# A fitted model's guesses for materials that may not exist

We ran ML-r2SCAN+rVV10 on the (100) facet of Bi2GeS4 [Pnma] (from the bulk band edges) and found that its ionization potential is 5.44 eV. When the (112) surface of Ba3InSe4Cl [I4/mcm] (from the bulk band edges) is calculated with ML-r2SCAN+rVV10, the ionization potential is 5.52 eV. When the (110) facet of AlCdCuTe3 [I-42d] (from the bulk band edges) is calculated with ML-r²SCAN, the ionization potential is 5.02 eV. We ran ML-r2SCAN+U on the (10-14) facet of Fe2Mo3O12 [R-3] (from the bulk band edges) and found that its ionization potential is 8.58 eV. We ran ML-r2SCAN+rVV10 on the (010) facet of MgBi2S4 [P-1] (from the bulk band edges) and found that its ionization potential is 5.74 eV. When the (110) facet of In2Sr3As4 [C2/c] (from the bulk band edges) is calculated with ML-r2SCAN+rVV10, the ionization potential is 3.67 eV. When the (10-12) facet of Mg11PbTe12 [P3m1] (from the bulk band edges) is calculated with ML-HSE, the ionization potential is 5.71 eV. We ran ML-HSE on the (010) facet of silver chromium diselenide [Pna2_1] (from the bulk band edges) and found that its ionization potential is 6.07 eV. When the (001) facet of Ag3KGeO4 [P-1] (from the bulk band edges) is calculated with ML-HSE, the ionization potential is 5.25 eV. We ran ML-HSE on the (001) facet of Ba3Ge2B6O16 [P-1] (from the bulk band edges) and found that its ionization potential is 7.31 eV. We ran ML-r²SCAN on the (110) surface of InScP2 [I-42d] (from the bulk band edges) and found that its ionization potential is 5.35 eV. We ran ML-HSE on the (010) facet of V2Ta2GaSe8 [Imm2] (from the bulk band edges) and found that its ionization potential is 5.64 eV. When the (110) surface of MgZnPtO4 [Imma] (from the bulk band edges) is calculated with ML-r²SCAN, the ionization potential is 5.44 eV. When the (001) surface of Hg3BeTe4 [I-42m] (from the bulk band edges) is calculated with ML-r²SCAN, the ionization potential is 4.90 eV. When the (101) facet of Bi2Ra3S6 [C2/m] (from the bulk band edges) is calculated with ML-r2SCAN+rVV10, the ionization potential is 4.53 eV. When the (001) facet of Zn2CdCaTe4 [I-42m] (from the bulk band edges) is calculated with ML-HSE, the ionization potential is 5.92 eV. We ran ML-r²SCAN on the (001) facet of CaGd3O7 [P-1] (from the bulk band edges) and found that its ionization potential is 4.98 eV. When the (010) facet of hafnium trisulphide [Cmcm] (from the bulk band edges) is calculated with ML-r2SCAN+rVV10, the ionization potential is 6.06 eV. When the (001) surface of NaY(SeO3)2 [Pnma] (from the bulk band edges) is calculated with ML-HSE, the ionization potential is 7.01 eV. When the (010) facet of manganese(II) metavanadate [C2/m] (from the bulk band edges) is calculated with ML-HSE, the ionization potential is 6.62 eV. When the (001) facet of In2Cd2Te5 [P2_1] (from the bulk band edges) is calculated with ML-HSE, the ionization potential is 5.58 eV. When the (100) facet of Ba2Fe(PO4)2·4H2O [P-1] (from the bulk band edges) is calculated with ML-HSE, the ionization potential is 4.97 eV. When the (110) facet of BeGeN2 [Pna2_1] (from the bulk band edges) is calculated with ML-r²SCAN, the ionization potential is 6.55 eV. When the (110) facet of NbSnO4 [C2] (from the bulk band edges) is calculated with ML-HSE, the ionization potential is 6.32 eV. We ran ML-r²SCAN on the (103) facet of Ga2La2SrO7 [I4/mmm] (from the bulk band edges) and found that its ionization potential is 5.09 eV. When the (0001) facet of tin(IV) sulfide [R-3m] (from the bulk band edges) is calculated with ML-HSE, the ionization potential is 7.31 eV. We ran ML-r²SCAN on the (001) facet of SnScCuS3 [Pnma] (from the bulk band edges) and found that its ionization potential is 4.69 eV. We ran ML-HSE on the (01-12) facet of ScZr3MgY5O16 [R3] (from the bulk band edges) and found that its ionization potential is 6.31 eV. We ran ML-HSE on the (010) facet of Ag2Te5 [Cc] (from the bulk band edges) and found that its ionization potential is 5.05 eV. We ran ML-r²SCAN on the (012) facet of Pt2Sn3HfSm2O15 [P-1] (from the bulk band edges) (remark: 4f levels left out) and found that its ionization potential is 6.52 eV. When the (111) facet of ZnCa4S5 [I-4m2] (from the bulk band edges) is calculated with ML-r²SCAN, the ionization potential is 5.17 eV. We ran ML-r²SCAN on the (11-24) surface of SMg4Co2H13 [P63/mmc] (from the bulk band edges) and found that its ionization potential is 5.05 eV.